crystal	theory	remark	electron barrier [eV]
hexagonal SrAgP(0001) with a MAX-phase Ti₂AlN(0001) overlayer	ML-r²SCAN+rVV10 with HSE06 band edges	this method failed a lab check	1.1
hexagonal AlN(0001)A with a MAX-phase Ti₂AlN(0001) overlayer	ML-r²SCAN+rVV10 with HSE06 band edges	this method failed a lab check	2.7
orthorhombic Ta₃I₇(001) with a CsCl-type TbZn(110) overlayer	ML-r²SCAN+rVV10 with HSE06 band edges	this method failed a lab check; 4f levels left out	0.5
Fd-3m LuRh2(110) on R-3m Ge4As2Te7(0001)	ML-r²SCAN+rVV10 with HSE06 band edges	this method failed a lab check	0.2
P63/mmc Mg(10-11) on I213 Hg3S2Cl2(100)	ML-r²SCAN+rVV10 with HSE06 band edges	this method failed a lab check	0.2
zircon-type YVO₄(110) with a tetragonal TiAlN₂(001) [rock salt (100)] overlayer	ML-r²SCAN+rVV10 with HSE06 band edges	this method failed a lab check	0.5
monoclinic AlGa₃N₄(010) [wurtzite (11-20)] with a rhombohedral SrSn₂As₂(0001) overlayer	ML-r²SCAN+rVV10 with HSE06 band edges	this method failed a lab check	1.5
trirutile ZnSb₂O₆(100) with a cubic YPt₃(100) overlayer	ML-r²SCAN+rVV10 with HSE06 band edges	this method failed a lab check	-0.3
Fm-3m Ag(111) on Pnma ScAlO3(100)	ML-r²SCAN+rVV10 with HSE06 band edges	this method failed a lab check	2.5
P6/mmm HfB2(10-11) on P63mc AlN(10-10), fit 2	ML-r²SCAN+rVV10 with HSE06 band edges	this method failed a lab check	2.5
λ-NdBO₃(100) with a hexagonal WC(112̄0) overlayer	ML-r²SCAN+rVV10 with HSE06 band edges	this method failed a lab check; 4f levels left out	2.4
cubic C(100) with a hexagonal HfB₂(112̄0) overlayer	ML-r²SCAN+rVV10 with HSE06 band edges	this method failed a lab check	4.2